ML estimates for real and hypothetical materials (not calculations):

Cr4BO8 [Pnma] by ML-HSE06 hybrid DFT -> estimated band gap 0.19 eV
VH₂/Si(111), with interfacial Ge by ML-r2SCAN with HSE06 band edges (remark: this method failed a lab check) -> Schottky barrier height for electrons 0.36 eV
Y₄N₂Te₂Se [C2/m] by ML-r2SCAN meta-GGA -> effective mass of a hole (m*h) 0.43 m₀
BaPt₂P₃ [P2₁/c], phosphorus-site oxygen (OP) by ML-DD-RSH-CAM (remark: further charges may be stable) -> trap level Et − Ev (+/0) 0.26 eV
Hf₃As(111) surface [C2/c] by ML-r2SCAN meta-GGA -> WF 3.52 eV
SiN₀.₈₈₇ glass (2.982 g/cc) by ML-r2SCAN+rVV10 (remark: a learned potential made the glass) -> ΔE_form -0.76 eV per atom
Ti₁₂In₆CuNi [Cmmm] by ML-r2SCAN meta-GGA -> ωp 1.88 eV
C₇H₇N₅O₃(211) surface [I4mm] by ML-r2SCAN+rVV10 -> IP 6.13 eV
LaHfTi2NbO9 [Pbam] by ML-r2SCAN+U+rVV10 -> estimated band gap 0.76 eV
GaGeAsTeS glass (atomic ratio Ga:Ge:As:Te:S = 8:24:6:34:28) by an ML model of a learned potential -> mass density ρm 4.44 g cm⁻³
Sr2CaCe3O9 [P1] by ML-r2SCAN meta-GGA -> ε_elec from r2SCAN 4.56
AlSiSn8Pd4 [F-43m], Sn and Pd on each other's sites, charge: 0 by ML-r2SCAN meta-GGA -> formation energy of a pair of neighbouring anti-site defects 1.38 eV